CrZr2Se4 (space group Cm, no. 8) was studied in ML-DFT-r2SCAN, where its mean acoustic wave velocity equals 2.68 km s⁻¹.
Within ML-DFT-r2SCAN, Sc3Ag2Zn2 (space group I4/mmm, no. 139) is found to have a mean acoustic wave velocity of 2.92 km s⁻¹.
Within ML-r2SCAN+U, Na2BaCoV2O8 (space group P-3, no. 147) is found to have a mean acoustic wave velocity of 3.25 km s⁻¹.
YMnZn11 (space group C2/m, no. 12) was studied in ML-DFT-r2SCAN, where its mean acoustic wave velocity equals 3.10 km s⁻¹.
ScMgPt2 (space group P63/mmc, no. 194) was studied in ML-DFT-r2SCAN, where its mean acoustic wave velocity equals 2.25 km s⁻¹.
Within ML-r2SCAN+rVV10, La2ThS5 (space group Pnma) is found to have a mean acoustic wave velocity of 2.88 km s⁻¹.
Ti2Ir9In (space group P4/mmm) was studied in ML-DFT-r2SCAN, where its mean acoustic wave velocity equals 3.17 km s⁻¹.
Within ML-DFT-r2SCAN, Ca4Al2Ag3 (space group P4/mmm, no. 123) is found to have a mean acoustic wave velocity of 2.47 km s⁻¹.
CaTaO3 (space group Imma, no. 74) was studied in ML-DFT-r2SCAN, where its mean acoustic wave velocity equals 3.65 km s⁻¹.
Ba2La11Al9Sn6Pt3 (space group Pm, no. 6) was studied in ML-DFT-r2SCAN, where its mean acoustic wave velocity equals 2.45 km s⁻¹.
La2NiN3(PO4)6 (space group P1, no. 1) was studied in ML-r2SCAN+U, where its mean acoustic wave velocity equals 2.89 km s⁻¹.
Sc5ZrAs6 (space group C2/m, no. 12) was studied in ML-DFT-r2SCAN, where its mean acoustic wave velocity equals 3.92 km s⁻¹.
Mo4PdAg (space group P4/mmm, no. 123) was studied in ML-DFT-r2SCAN, where its mean acoustic wave velocity equals 3.09 km s⁻¹.
Within ML-r2SCAN+rVV10, Y5BiTe5 (space group C2/m, no. 12) is found to have a mean acoustic wave velocity of 2.57 km s⁻¹.
Within ML-DFT-r2SCAN, Sc2ErCu4Si4 (space group Immm, no. 71) is found to have a mean acoustic wave velocity of 4.23 km s⁻¹.
Co5V3 (space group C2/c) was studied in ML-DFT-r2SCAN, where its mean acoustic wave velocity equals 3.81 km s⁻¹.
Within ML-DFT-r2SCAN, La3YRh4 (space group I4mm) is found to have a mean acoustic wave velocity of 1.66 km s⁻¹.
Within ML-DFT-r2SCAN, TaFe4Zn2 (space group Cmmm, no. 65) is found to have a mean acoustic wave velocity of 2.74 km s⁻¹.
Au5Pt (space group Amm2, no. 38) was studied in ML-DFT-r2SCAN, where its mean acoustic wave velocity equals 1.28 km s⁻¹.
CaMn4Sn6 (space group I-42m, no. 121) was studied in ML-DFT-r2SCAN, where its mean acoustic wave velocity equals 2.23 km s⁻¹.
Ca6Ge3O12F2 (space group P-3m1) was studied in ML-DFT-r2SCAN, where its mean acoustic wave velocity equals 3.87 km s⁻¹.
TiPtCu (space group P-3m1, no. 164) was studied in ML-DFT-r2SCAN, where its mean acoustic wave velocity equals 2.30 km s⁻¹.
CsAu(SO4)2 (space group P-1) was studied in ML-DFT-r2SCAN, where its mean acoustic wave velocity equals 1.71 km s⁻¹.
MgGaNi2Al2 (space group P-3m1) was studied in ML-DFT-r2SCAN, where its mean acoustic wave velocity equals 3.78 km s⁻¹.
La3YSn4Se12 (space group Pm, no. 6) was studied in ML-DFT-r2SCAN, where its mean acoustic wave velocity equals 2.24 km s⁻¹.
Within ML-DFT-r2SCAN, YSbRu2O7 (space group Imma, no. 74) is found to have a mean acoustic wave velocity of 4.33 km s⁻¹.
dichromium pentoxide (space group I-4, no. 82) was studied in ML-r2SCAN+U, where its mean acoustic wave velocity equals 2.83 km s⁻¹.
ScHfRuZn (space group Pmm2, no. 25) was studied in ML-DFT-r2SCAN, where its mean acoustic wave velocity equals 2.90 km s⁻¹.
Within ML-r2SCAN+rVV10, Np5TeSe4 (space group Ima2, no. 46) is found to have a mean acoustic wave velocity of 2.10 km s⁻¹.
Within ML-DFT-r2SCAN, SrCaZn2Ga2Pt6 (space group R-3m, no. 166) is found to have a mean acoustic wave velocity of 2.39 km s⁻¹.
Within ML-DFT-r2SCAN, Re2BRu2C (space group P-3m1, no. 164) is found to have a mean acoustic wave velocity of 4.24 km s⁻¹.
Within ML-DFT-r2SCAN, Mn6FeIn2 (space group P-62m, no. 189) is found to have a mean acoustic wave velocity of 2.76 km s⁻¹.